Estimated by a model fitted to DFT

formula; symmetry; case; functional; result
monoclinic ZrO2; P21/c; Ga on Zr's site next to interstitial Cu; ML-HSE; pair binding energy (> 0 is attractive) for Fermi level at the host's own trapped hole's level 0.4 eV
4H-SiC; P63mc; Al on Si's site next to interstitial Mn; ML-estimated HSE; pair binding energy (> 0 is attractive) for (Al_Si–Mn_i)⁻¹ formed from Al_Si⁻¹ + Mn_i⁰ 0.29 eV
wurtzite GaN; -; lithium–potassium defect pair (Li_Ga–K_Ga); ML-HSE; pair binding energy (> 0 is attractive) for Fermi level at the valence band maximum 2.23 eV
ordered Hf0.5Zr0.5O2; No. 7; vacancy–yttrium defect pair (V_Hf–Y_Hf), ordered mixed crystal; ML-HSE; pair binding energy (> 0 is attractive) for (Y_Hf–V_Hf)⁻⁵ formed from Y_Hf⁻¹ + V_Hf⁻⁴ -0.45 eV